Q: What does ML-r²SCAN+rVV10 with HSE06 band edges give for a cubic Cu (111) contact on tetragonal MgF$_{2}$ (100) (remark: this method failed a lab check)?
A: The electron barrier is 2.82 eV.

Task: estimate the ML-r²SCAN+rVV10 with HSE06 band edges result for a cubic CoSi (110) contact on cubic MgO (100) (remark: this method failed a lab check).
Answer: electron barrier 3.36 eV

Q: What does ML-r²SCAN+rVV10 with HSE06 band edges give for P4/mbm YB4(001) on Cmc21 Bi2GeO5(110), fit 2 (remark: this method failed a lab check)?
A: The electron barrier is 0.38 eV.

Q: What does ML-r²SCAN+rVV10 with HSE06 band edges give for a cubic Al (111) contact on SrNiF$_{6}$ (01$\bar{1}$2) [R$\bar{3}$] (remark: this method failed a lab check)?
A: The electron barrier is 0.73 eV.

Q: What does ML-r²SCAN+rVV10 with HSE06 band edges give for a cubic NdCd (100) contact on hexagonal YCuO$_{2}$ (10$\bar{1}$0) (remark: this method failed a lab check; 4f levels left out)?
A: The electron barrier is 1.14 eV.

Task: estimate the ML-r²SCAN+rVV10 with HSE06 band edges result for a cubic ScNi$_{2}$ (111) contact on hexagonal CrSi$_{2}$ (10$\bar{1}$0) (remark: this method failed a lab check).
Answer: electron barrier 1.15 eV

Q: What does ML-r²SCAN+rVV10 with HSE06 band edges give for P-6m2 WC(10-10) on C2/m Lu2Si2O7(110) (remark: this method failed a lab check)?
A: The electron barrier is 2.90 eV.

Task: estimate the ML-r²SCAN+rVV10 with HSE06 band edges result for I4/mmm Y2BiO2(101) on R-3m RbDyS2(0001) (remark: this method failed a lab check; 4f levels left out).
Answer: electron barrier 2.62 eV